Q: What does ML-DFT (r2SCAN) give for Y2Ag (Cmcm)?
A: The reflectance at 550 nm is 50.3 %.

Task: estimate the ML-DFT (r2SCAN) result for Ca6ThSi12Ni9B4Rh7 (P-1).
Answer: reflectance at 550 nm 48.7 %

Task: estimate the ML-r²SCAN+rVV10 result for yttrium antimonide (YSb) (Fm$\bar{3}$m).
Answer: reflectance at 550 nm 38.2 %

Q: What does ML-DFT (r2SCAN) give for Zr$_{2}$SiCu$_{2}$ (P4/mbm)?
A: The reflectance at 550 nm is 51.3 %.

Task: estimate the ML-DFT (r2SCAN) result for Pd$_{4}$Ta$_{3}$Mg$_{3}$ (P$\bar{3}$m1).
Answer: reflectance at 550 nm 59.4 %

Q: What does ML-DFT (r2SCAN) give for Li$_{7}$Lu$_{3}$Sb$_{18}$Pt$_{35}$Au$_{3}$ (Pm)?
A: The reflectance at 550 nm is 51.9 %.

Q: What does ML-DFT (r2SCAN) give for Al$_{4}$ZrHf$_{2}$ (I4/mmm)?
A: The reflectance at 550 nm is 49.8 %.

Q: What does ML-DFT (r2SCAN) give for Au$_{2}$Pd$_{5}$Ni$_{4}$Sc$_{8}$Lu$_{4}$ (Cmcm)?
A: The reflectance at 550 nm is 51.8 %.

Q: What does ML-DFT (r2SCAN) give for CuZn$_{9}$Al$_{36}$Ba$_{4}$Si$_{3}$ (P4/nmm)?
A: The reflectance at 550 nm is 73.8 %.

Task: estimate the ML-DFT (r2SCAN) result for La4Pt3 (R-3m).
Answer: reflectance at 550 nm 51.9 %

Task: estimate the ML-DFT (r2SCAN) result for Ag$_{2}$PtY$_{8}$ (C2/m).
Answer: reflectance at 550 nm 53.1 %

Q: What does ML-DFT (r2SCAN) give for Ir5Ni (Fm-3m)?
A: The reflectance at 550 nm is 76.8 %.

Q: What does ML-DFT (r2SCAN) give for Cu8AuTe2 (C2/m)?
A: The reflectance at 550 nm is 53.4 %.

Q: What does ML-DFT (r2SCAN) give for Pb$_{6}$Rh$_{4}$Co$_{2}$BeHf$_{2}$Ac$_{3}$ (I4/mmm)?
A: The reflectance at 550 nm is 49.1 %.

Q: What does ML-DFT (r2SCAN) give for Ta$_{2}$ZnAg$_{4}$ (Immm)?
A: The reflectance at 550 nm is 61.7 %.

Task: estimate the ML-DFT (r2SCAN) result for GaIr$_{2}$Zr$_{2}$ (C2/c).
Answer: reflectance at 550 nm 48.1 %

Q: What does ML-DFT (r2SCAN) give for Al$_{5}$PdRu$_{4}$ (P4/mmm)?
A: The reflectance at 550 nm is 35.4 %.

Q: What does ML-DFT (r2SCAN) give for Y$_{3}$TeS$_{2}$ (Immm)?
A: The reflectance at 550 nm is 53.0 %.

Task: estimate the ML-DFT (r2SCAN) result for MnGe2 (Pnnm).
Answer: reflectance at 550 nm 53.6 %

Q: What does ML-DFT (r2SCAN) give for PtMoIrGe (P-6m2)?
A: The reflectance at 550 nm is 55.5 %.

Q: What does ML-DFT (r2SCAN) give for YScTi3Al2Sn2 (F-43m)?
A: The reflectance at 550 nm is 48.9 %.

Q: What does ML-r²SCAN+rVV10 give for Bi$_{7}$Au$_{2}$Ba$_{3}$ (Cmmm)?
A: The reflectance at 550 nm is 55.7 %.

Q: What does ML-DFT (r2SCAN) give for Pt$_{4}$La$_{3}$O$_{2}$ (C2/m)?
A: The reflectance at 550 nm is 39.0 %.

Q: What does ML-DFT (r2SCAN) give for Y$_{4}$FZn (F$\bar{4}$3m)?
A: The reflectance at 550 nm is 55.2 %.

Q: What does ML-DFT (r2SCAN) give for CoCu$_{2}$Pt$_{6}$ (Fm$\bar{3}$m)?
A: The reflectance at 550 nm is 70.1 %.

Q: What does ML-DFT (r2SCAN) give for Au$_{6}$Ru$_{2}$Ca (P6/mmm)?
A: The reflectance at 550 nm is 57.6 %.

Q: What does ML-DFT (r2SCAN) give for Ir$_{8}$Ag$_{3}$TlLi$_{9}$Na$_{3}$ (P$\bar{3}$m1)?
A: The reflectance at 550 nm is 53.6 %.

Task: estimate the ML-DFT (r2SCAN) result for LuRu4V4 (I41/acd).
Answer: reflectance at 550 nm 63.3 %

Task: estimate the ML-DFT (r2SCAN) result for Hf3Sc3Rh4Au4 (C2/m).
Answer: reflectance at 550 nm 46.0 %

Task: estimate the ML-DFT (r2SCAN) result for Na4Sr2La9Zr3Ta2 (Pmm2).
Answer: reflectance at 550 nm 61.3 %

Task: estimate the ML-DFT (r2SCAN) result for Pt$_{12}$Pd$_{3}$Ni$_{6}$In$_{11}$Ba$_{6}$ (P$\bar{4}$m2).
Answer: reflectance at 550 nm 55.2 %

Q: What does ML-DFT (r2SCAN) give for Al$_{2}$InMgSc$_{4}$ (R$\bar{3}$m)?
A: The reflectance at 550 nm is 57.2 %.